Approximate values from a learned model for known or invented materials:

ML-r2SCAN with HSE06 band edges run on monoclinic Ca2N3Ta [C2/c, no. 15], Ca(i) (remark: further charges may be stable) finished: ε(+1/0) − E_v = 2.63 eV
ML-r2SCAN with HSE06 band edges run on tetragonal GaO6Sr2Ta [I4/m, no. 87], Cl(O) (remark: further charges may be stable) finished: ε(+1/0) − E_v = 4.80 eV
ML-r2SCAN with HSE06 band edges run on monoclinic F7SrTa [P2_1/m, no. 11], Cl(F) (remark: further charges may be stable) finished: ε(+1/0) − E_v = 2.01 eV
ML-HSE run on orthorhombic CaGeMg [Pnma, no. 62], N(Ge) (remark: further charges may be stable) finished: ε(+1/0) − E_v = 0.15 eV
ML-DD-RSH-CAM run on CaSnO3 [Pm-3m], interstitial H (remark: further charges may be stable) finished: ε(+1/0) − E_v = 4.93 eV
ML-r2SCAN with HSE06 band edges run on Ca4HfP2Se3 [R-3m], interstitial Hf (remark: further charges may be stable) finished: ε(+1/0) − E_v = 0.89 eV
ML-HSE run on tetragonal Al4Li2MgTe8 [P-4, no. 81], Te(Mg) (remark: further charges may be stable) finished: ε(+1/0) − E_v = 0.75 eV
ML-HSE run on monoclinic La4Se7 [Pm, no. 6], F(Se) (remark: further charges may be stable) finished: ε(+1/0) − E_v = 0.87 eV
ML-HSE run on orthorhombic AlAs3Ga2 [Imm2, no. 44], As(Ga) (remark: further charges may be stable) finished: ε(+1/0) − E_v = 0.92 eV
ML-r2SCAN with HSE06 band edges run on orthorhombic BaGaNdO4 [P2_12_12_1, no. 19], Nd(Ga) (remark: further charges may be stable; 4f levels left out) finished: ε(+1/0) − E_v = 0.94 eV
ML-r2SCAN with HSE06 band edges run on AlTaO4 [P2/c], interstitial Ta (remark: further charges may be stable) finished: ε(+1/0) − E_v = 4.36 eV
ML-HSE run on trigonal Co2O6ScY [P31m, no. 157], Ni(Co) (remark: further charges may be stable) finished: ε(+1/0) − E_v = 0.50 eV